# ML estimates for real and hypothetical materials (not simulated directly)

Au(111) on RuO2(110) (rutile structure) by ML-r²SCAN+rVV10 (remark: this method failed a lab check) → interface separation energy 1.20 J/m2
PbF₂ (110) (fluorite structure) covered by TiAl (101) by ML-r²SCAN+rVV10 with HSE06 band edges → Schottky barrier Φ_n 2.00 eV
MgCrVO₄ (P3₁21, No. 152) by ML-r2SCAN → m_h* 7.9 m0
Sr₃CuAl₃Si₂ (P-62m, No. 189), (11-20) surface by ML-r2SCAN → E_surf 0.75 J/m2
yttrium mononitride (Fm-3m, No. 225) by ML-r2SCAN → low-frequency dielectric constant 84
monoclinic La₂SiO₅ (100) on top of tetragonal InGaP₂ (100) [zincblende (110)] by ML-r²SCAN+rVV10 (remark: this method failed a lab check) → work of separation per unit area 0.90 J/m2
GeNb₂O₅ (P-1, No. 2) by ML-r2SCAN → predicted VBM–CBM gap 0.07 eV
I4/mmm SrGa4(101) on Fm-3m LaTe(100) by ML-r²SCAN+rVV10 (remark: this method failed a lab check) → work of separation per unit area 1.20 J/m2
Li₁₃H₁₀AgF₃N₄O₃S (P-1, No. 2) by ML-HSE06 → predicted VBM–CBM gap 2.65 eV
chromium(VI) oxide (P6₃, No. 173) by ML-r2SCAN → compression modulus 15.9 GPa
LaLiTe₂ (P2₁/c, No. 14), (102) surface by ML-r2SCAN → valence band maximum below the vacuum level 5.05 eV
MnAu₅Cl₁₂ (P-3m1, No. 164) by ML-r²SCAN+U+rVV10 → compression modulus 19.2 GPa
Mg2Cr3O8 (P63mc) by ML-r²SCAN+U → predicted VBM–CBM gap 0.55 eV
crystalline Nb3VN4 on amorphous HfO2 by ML-r2SCAN (remark: a learned potential made the glass; this method failed a lab check) → effective work function 3.74 eV
TaN (10-11) [P-62m] on a cubic KBr (100) substrate by ML-r²SCAN+rVV10 with HSE06 band edges (remark: this method failed a lab check) → Schottky barrier Φ_n 1.44 eV
Pt(I) alloy at 550 K by ML-r2SCAN → grain-boundary segregation free energy ΔG_seg -1.04 eV
Ra5Pt2O9 (Pm), O vacancy by ML-DD-RSH-CAM (remark: further charges may be stable) → E(1+/0) - E_VBM 1.51 eV
rhombohedral AgScO₂ (0001) on top of tetragonal CuInSe₂ (103) by ML-r²SCAN+rVV10 (remark: this method failed a lab check) → work of separation per unit area 1.51 J/m2
LiZnTiF₇ (R3, No. 146) by ML-r2SCAN → electron effective mass 32 m0
crystalline Zr₃TaC₄ gate on ZrO₂ by ML-r2SCAN (remark: a learned potential made the glass; this method failed a lab check) → effective work function 4.08 eV
Pm-3m YPt3(110) on P6/mmm CoSn(10-10) by ML-r²SCAN+rVV10 (remark: this method failed a lab check) → work of separation per unit area 3.76 J/m2
PdCoO2 on diamond(110) by ML-r2SCAN → interface energy per unit area 3.29 J/m2
Mn₄InGa₂Au₃S₁₂ (P-1, No. 2) by ML-HSE06 → high-frequency dielectric constant 7.00
Zn2P2Se6 (C2/m) by ML-r²SCAN+rVV10 → compression modulus 32.6 GPa
Fe₀.₇₅Ta₀.₁₆B₀.₀₃C₀.₀₆ glass by ML-r2SCAN (remark: a learned potential made the glass; the modulus is about 15% above a fully relaxed glass's) → Young modulus 153 GPa
hexagonal MnTe (11-20)/tetragonal MnF₂ (100) by ML-r²SCAN+rVV10 with HSE06 band edges → valence band offset (MnTe relative to MnF₂) 2.49 eV
NaSiBO₄ (P2₁/c, No. 14), one sodium and one boron atom with their lattice sites swapped, charge: 0 by ML-r2SCAN → antisite pair formation energy (nearby sites) 3.80 eV
amorphous Sb6Ge6Te81Se7 by ML-r²SCAN+D3 (remark: a learned potential made the glass) → E_form 0.07 eV atom⁻¹
AlCr₃Te₆ (P-31m, No. 162) by ML-r2SCAN → modulus of elasticity in shear 29.0 GPa
Sc2ZrZn5 (Pm), (010) surface by ML-r2SCAN → E_surf 1.52 J/m2
CaAs₂O₆ (P-31m, No. 162), N substituting for O by ML-r²SCAN with HSE06 band edges (remark: further charges may be stable) → E(0/1-) - E_VBM 3.20 eV
Nb₃Ga₂ contact to BeTe (110) by ML-r2SCAN → interface energy per unit area 1.17 J/m2